compound; space group; functional; N(E_F) [per eV per atom]
La₆Fe₂Cu₅Sb₁₂Pt₁₂; R3̄m; ML-r2SCAN meta-GGA; 0.363